# Output of a DFT surrogate for materials that may not exist (not calculations)

We ran ML-r2SCAN+rVV10 with HSE06 band edges on a nickel atom occupying a selenium lattice site in La4N2Se3 (C2/c) (remark: further charges may be stable) and found that its transition level above valence band (+1/0) is 1.31 eV. We ran ML-r2SCAN on the TaNi3/AlGaAs2(001) interface and found that its interface energy is 1.14 J/m². When the (121) surface of NbCuSn (Pnma) is calculated with ML-r2SCAN, the surface energy is 1.46 J/m2. When CaSr5O6 (C2/m) is calculated with ML-HSE06, the estimated band gap is 4.85 eV.